Estimated by a model fitted to DFT

With ML-HSE06 hybrid DFT, we obtain for the yttrium-antimony pair (Y_{Ca}–Sb_{Ca}) in α-calcium fluoride an association energy for neutral pair from neutral constituents (energy cost of separating the pair) of 3.04 eV.
Calculations on La on Hf's site next to Mn on Hf's site in monoclinic HfO2 (P21/c) with ML-predicted HSE06 hybrid DFT yield an association energy for (La_{Hf}-Mn_{Hf})[2-] from La_{Hf}[1-] + Mn_{Hf}[1-] (energy cost of separating the pair) of 0.24 eV.
Calculations on the zinc-scandium pair (Zn_{Si}–Sc_{Si}) in c-silicon with surrogate HSE06 hybrid DFT yield an association energy for (Sc_{Si}-Zn_{Si})[1+] from Sc_{Si}[1+] + Zn_{Si}[0] (energy cost of separating the pair) of 1.76 eV.
Calculations on interstitial C next to interstitial Fe in alpha-quartz SiO2 (P3221) with ML-estimated HSE06 hybrid DFT yield an association energy for (C_{i}-Fe_{i})[2+] from C_{i}[1+] + Fe_{i}[1+] (energy cost of separating the pair) of -0.29 eV.
With surrogate HSE06 hybrid DFT, we obtain for the tungsten-titanium pair (W_{Hf}–Ti_{Hf}) in monoclinic ordered Hf0.5Zr0.5O2 (Pc, monoclinic) (compositionally ordered alloy) an association energy for (Ti_{Hf}-W_{Hf})[4+] from Ti_{Hf}[2+] + W_{Hf}[2+] (energy cost of separating the pair) of -0.16 eV.
With estimated HSE06 hybrid DFT, we obtain for the titanium-beryllium pair (Ti_{In}–Be_{In}) in bixbyite indium oxide an association energy for (Be_{In}-Ti_{In})[2+] from Be_{In}[1+] + Ti_{In}[1+] (energy cost of separating the pair) of -0.02 eV.
With estimated HSE06 hybrid DFT, we obtain for the titanium-magnesium pair (Ti_{Si}–Mg_{C}) in 4H-silicon carbide an association energy for (Mg_{C}-Ti_{Si})[3+] from Mg_{C}[3+] + Ti_{Si}[0] (energy cost of separating the pair) of 0.89 eV.
With ML-estimated HSE06 hybrid DFT, we obtain for the lithium-potassium pair (Li_{i}–K_{Ga}) in wurtzite gallium nitride (P63mc, hexagonal) an association energy for neutral pair from neutral constituents (energy cost of separating the pair) of 3.08 eV.
With ML-HSE06 hybrid DFT, we obtain for the tellurium-silicon pair (Te_{N}–Si_{Al}) in 2H-aluminum nitride an association energy for (Si_{Al}-Te_{N})[1+] from Si_{Al}[1+] + Te_{N}[0] (energy cost of separating the pair) of 0.68 eV.
Calculations on Be on Al's site next to interstitial F in alpha-Al2O3 (R-3c) with ML-estimated HSE06 hybrid DFT yield an association energy for neutral pair from neutral constituents (energy cost of separating the pair) of 1.38 eV.
With ML-HSE06 hybrid DFT, we obtain for the silicon-silicon pair (Si_{Ti}–Si_{O}) in anatase titanium dioxide (I41/amd, tetragonal) an association energy for (Si_{O}-Si_{Ti})[0] from Si_{O}[0] + Si_{Ti}[0] (energy cost of separating the pair) of 1.12 eV.
Calculations on the lithium-vacancy pair (Li_{i}–V_{As}) in zincblende gallium arsenide with estimated HSE06 hybrid DFT yield an association energy for EF at the VBM (energy cost of separating the pair) of 0.11 eV.
Calculations on the nitrogen-hafnium pair (N_{O}–Hf_{Sr}) in antiferrodistortive strontium titanate with surrogate HSE06 hybrid DFT yield an association energy for (Hf_{Sr}-N_{O})[6+] from Hf_{Sr}[2+] + N_{O}[4+] (energy cost of separating the pair) of 0.2 eV.
Calculations on the rhenium-lithium pair (Re_{Ga}–Li_{Ga}) in zincblende gallium antimonide (F-43m, cubic) with ML-HSE06 hybrid DFT yield an association energy for EF at the VBM (energy cost of separating the pair) of 0.81 eV.
Calculations on Ge on Y's site next to Ni on Y's site in cubic Y2O3 (Ia-3) with ML-predicted HSE06 hybrid DFT yield an association energy for (Ge_{Y}-Ni_{Y})[2+] from Ge_{Y}[1+] + Ni_{Y}[1+] (energy cost of separating the pair) of 0.45 eV.
With estimated HSE06 hybrid DFT, we obtain for Be on Mg's site next to Zr on Mg's site in MgO (Fm-3m) an association energy for (Be_{Mg}-Zr_{Mg})[1+] from Be_{Mg}[0] + Zr_{Mg}[1+] (energy cost of separating the pair) of 0.42 eV.
With ML-predicted HSE06 hybrid DFT, we obtain for the tungsten-scandium pair (W_{Zn}–Sc_{Ga}) in monoclinic IGZO (P2/m, monoclinic) (compositionally ordered alloy) an association energy for neutral pair from neutral constituents (energy cost of separating the pair) of 0.09 eV.
Calculations on the silicon-cadmium pair (Si_{P}–Cd_{In}) in cubic indium phosphide (F-43m, cubic) with surrogate HSE06 hybrid DFT yield an association energy for (Cd_{In}-Si_{P})[1-] from Cd_{In}[1-] + Si_{P}[1-] + h⁺ (energy cost of separating the pair) of 0.06 eV.
With ML-estimated HSE06 hybrid DFT, we obtain for Cu on Zn's site next to Cu on Zn's site in wurtzite ZnO (P63mc) an association energy for neutral pair from neutral constituents (energy cost of separating the pair) of 0.19 eV.
With ML-HSE06 hybrid DFT, we obtain for P on C's site next to interstitial Cr in C (Fd-3m) an association energy for (P_{C}-Cr_{i})[1-] from P_{C}[0] + Cr_{i}[1-] (energy cost of separating the pair) of 2.84 eV.
With ML-predicted HSE06 hybrid DFT, we obtain for the vacancy-phosphorus pair (V_{B}–P_{B}) in cubic boron arsenide an association energy for EF at the CBM (energy cost of separating the pair) of 1.53 eV.
With ML-estimated HSE06 hybrid DFT, we obtain for the hydrogen-tantalum pair (H_{i}–Ta_{Cu}) in cubic cuprous oxide (Pn-3m, cubic) an association energy for (Ta_{Cu}-H_{i})[1+] from Ta_{Cu}[1+] + H_{i}[0] (energy cost of separating the pair) of 1.36 eV.
Calculations on Al on Ga's site next to a vacancy of In in CuAu-I ordered InGaAs2 (P-4m2) (an ordered alloy) with estimated HSE06 hybrid DFT yield an association energy for (Al_{Ga}-V_{In})[0] from Al_{Ga}[0] + V_{In}[0] (energy cost of separating the pair) of 0.14 eV.
With estimated HSE06 hybrid DFT, we obtain for the vacancy-manganese pair (V_{Ga}–Mn_{Ga}) in beta-gallium oxide (C2/m, monoclinic) an association energy for neutral pair from neutral constituents (energy cost of separating the pair) of 1.1 eV.
Calculations on the lithium-silver pair (Li_{Ga}–Ag_{Ga}) in zincblende gallium phosphide (F-43m, cubic) with ML-estimated HSE06 hybrid DFT yield an association energy for neutral pair from neutral constituents (energy cost of separating the pair) of 0.77 eV.
Calculations on N on Ge's site next to vanadium (V, which isn't a vacancy) on Ge's site in diamond-cubic Ge (Fd-3m) with ML-predicted HSE06 hybrid DFT yield an association energy for (N_{Ge}-vanadium_{Ge})[0] from N_{Ge}[1-] + vanadium_{Ge}[1+] (energy cost of separating the pair) of 1.54 eV.
With ML-predicted HSE06 hybrid DFT, we obtain for the chlorine-tantalum pair (Cl_{i}–Ta_{B}) in h-boron nitride an association energy for (Ta_{B}-Cl_{i})[1-] from Ta_{B}[0] + Cl_{i}[1-] (energy cost of separating the pair) of 1.87 eV.
Calculations on the sodium-magnesium pair (Na_{Zr}–Mg_{Zr}) in monoclinic zirconia (P21/c, monoclinic) with surrogate HSE06 hybrid DFT yield an association energy for (Mg_{Zr}-Na_{Zr})[5-] from Mg_{Zr}[2-] + Na_{Zr}[3-] (energy cost of separating the pair) of -0.91 eV.
With ML-HSE06 hybrid DFT, we obtain for C on Sn's site next to interstitial H in α-SnO (P4/nmm) an association energy for neutral pair from neutral constituents (energy cost of separating the pair) of 1.37 eV.
Calculations on the calcium-carbon pair (Ca_{W}–C_{W}) in 2H-tungsten disulfide with estimated HSE06 hybrid DFT yield an association energy for (C_{W}-Ca_{W})[0] from C_{W}[0] + Ca_{W}[0] (energy cost of separating the pair) of 1.62 eV.